Estimated by a model fitted to DFT

Compound  Functional  Remark  Work of separation (WoS) [J/m2]
HoMg (110)/TiAl (110) interface  ML-estimated r²SCAN+rVV10  -  2.33
CoGa (110)/SrPd5 (10-10) interface  ML-estimated r²SCAN+rVV10  -  3.3
Pm-3m Ba3SnO(110) on Pm-3m KTaO3(110)  ML-estimated r²SCAN+rVV10  this method failed a lab check: work of separation  0.89
NbIr3 (100)/Ni3Si (100) interface  ML-estimated r²SCAN+rVV10  -  5.51
Pmn21 TaIrTe4(001) on Pmn21 Cu2MgSiS4(010)  ML-estimated r²SCAN+rVV10  this method failed a lab check: work of separation  0.38
Pm-3m TmIn3(110) on I4/mcm Ir3Si(101)  ML-estimated r²SCAN+rVV10  -  3.33
Cu (100)/Ti (10-10) interface  ML-estimated r²SCAN+rVV10  -  4.02
R-3m RbYS2(10-14) on Pnma SnS(100)  ML-estimated r²SCAN+rVV10  -  0.44